At the ML-r²SCAN level, Se$_4$Co$_4$Rh$_4$SnSb$_3$ (space group No. 99) shows a shear modulus μ of 49 GPa.